Estimates for ideal, clean interfaces

## Co2MnGa(111) on a Ru(0001) substrate
ML-predicted r2SCAN+rVV10 results
work of separation W_sep: 4.8 J m-2

## Fm-3m BaF2(111) on R-3m RbLaSe2(0001)
ML-predicted r2SCAN+rVV10 results
work of separation W_sep: 0.2 J m-2

## PdCoO2(01-12) on a TaIr3(111) substrate
ML-predicted r2SCAN+rVV10 results
work of separation W_sep: 2.9 J m-2

## RbLuSe2(10-14) on a Li3Sb(111) substrate
ML-predicted r2SCAN+rVV10 results
work of separation W_sep: 0.6 J m-2

## Nb2C(011) on a MnIr(112) substrate
ML-predicted r2SCAN+rVV10 results
work of separation W_sep: 3.5 J m-2

## AlN(11-20) on a Sr4P2O(101) substrate
ML-predicted r2SCAN+rVV10 results
work of separation W_sep: 1.6 J m-2

## I-42d CuGaS2(110) on Pm-3m LaAlO3(110)
ML-predicted r2SCAN+rVV10 results
work of separation W_sep: 1.3 J m-2

## FeNi(100) on a HfGe2(021) substrate
ML-predicted r2SCAN+rVV10 results
work of separation W_sep: 3.4 J m-2

## LaZn5(10-10) on a MgB2(0001) substrate
ML-predicted r2SCAN+rVV10 results
work of separation W_sep: 4 J m-2

## P63/mmc WSe2(0001) on Immm RbO(001)
ML-predicted r2SCAN+rVV10 results
work of separation W_sep: 0.3 J m-2

## SrBr2(100) on a Tl2PtCl6(111) substrate
ML-predicted r2SCAN+rVV10 results
work of separation W_sep: 0.4 J m-2

## V3Ge(110) on a tetragonal BaTiO3(100) substrate
ML-predicted r2SCAN+rVV10 results
remark: this method failed a lab check: work of separation
work of separation W_sep: 3.3 J m-2

## CaWO4(112) on a CaCN2(11-20) substrate
ML-predicted r2SCAN+rVV10 results
work of separation W_sep: 0.8 J m-2

## Im-3m Li(110) on P6322 BaAl2O4(10-10)
ML-predicted r2SCAN+rVV10 results
remark: this method failed a lab check: work of separation
work of separation W_sep: 1.8 J m-2

## Ti2GaC(10-10) on a FePd(101) substrate
ML-predicted r2SCAN+rVV10 results
work of separation W_sep: 2.4 J m-2

## VNi3(001) on a FeAl6(111) substrate
ML-predicted r2SCAN+rVV10 results
work of separation W_sep: 4.3 J m-2

## PdAs2(111) on a TaB2(10-11) substrate
ML-predicted r2SCAN+rVV10 results
work of separation W_sep: 2.2 J m-2

## CrGeTe3(0001) on a WSe2(0001) substrate
ML-predicted r2SCAN+rVV10 results
work of separation W_sep: 0.3 J m-2

## TaSb2(001) on a MoN(11-20) substrate
ML-predicted r2SCAN+rVV10 results
work of separation W_sep: 4 J m-2

## Fm-3m NaCl(110) on Pm-3m Ca3SnO(110)
ML-predicted r2SCAN+rVV10 results
work of separation W_sep: 0.7 J m-2

## CuSe2(101) on a Ti3InN(110) substrate
ML-predicted r2SCAN+rVV10 results
work of separation W_sep: 4.2 J m-2

## Ti8C5(01-15) on a SnS(100) substrate
ML-predicted r2SCAN+rVV10 results
remark: this method failed a lab check: work of separation
work of separation W_sep: 2 J m-2

## Fm-3m K2S(111) on P4/nmm SnO(001)
ML-predicted r2SCAN+rVV10 results
work of separation W_sep: 0.2 J m-2

## Cu3Au(111) on S-ended Ti2SC(0001) (211 MAX structure)
ML-predicted r2SCAN+rVV10 results
remark: this method has passed no lab check, and failed one on pairs that react
work of separation W_sep: 1.5 J m-2